Surrogate-model predictions

| Compound | Symmetry | System | Method | Remark | Result |
|---|---|---|---|---|---|
| wurtzite gallium(III) nitride | - | complex of substitutional carbon on the gallium site and interstitial lithium | surrogate HSE06 | - | binding energy (positive if they attract) (Fermi level at the valence band's top) 0.16 eV |
| zinc-blende Si0.5Ge0.5 | F-43m | complex of substitutional palladium on the germanium site and substitutional tin on the germanium site, alloy with ordered site occupancy | estimated HSE06 | - | binding energy (positive if they attract) (Pd_Ge(0) + Sn_Ge(0) → Pd_Ge–Sn_Ge(0)) 0.14 eV |
| 4H-silicon carbide | - | complex of substitutional bismuth on the silicon site and interstitial oxygen | estimated HSE06 | - | binding energy (positive if they attract) (Fermi level at the valence band's top) -0.28 eV |
| hexagonal lanthana | P-3m1 | complex of substitutional silver on the lanthanum site and substitutional hafnium on the lanthanum site | ML-estimated HSE06 | - | binding energy (positive if they attract) (Ag_La(0) + Hf_La(+1) → Ag_La–Hf_La(+1)) 0.47 eV |
| monoclinic HfO2 | P21/c | Si on O's site next to Zr on Hf's site | estimated HSE06 | - | binding energy (positive if they attract) (Fermi level at the host's own trapped hole's level) 0.1 eV |
| Si2N2O | Cmc21 | P on Si's site next to Sr on Si's site | ML-predicted HSE06 | shallow levels aren't counted | transition level above valence band (0/-1) 1.95 eV |
| wurtzite aluminum nitride | P63mc | complex of substitutional phosphorus on the nitrogen site and substitutional sulfur on the nitrogen site | estimated HSE06 | - | binding energy (positive if they attract) (between neutral defects) 0.03 eV |
| zinc-blende gallium(III) arsenide | - | complex of substitutional lithium on the gallium site and substitutional zinc on the gallium site | ML-HSE06 | shallow levels aren't counted | transition level above valence band (-2/-3) 0.73 eV |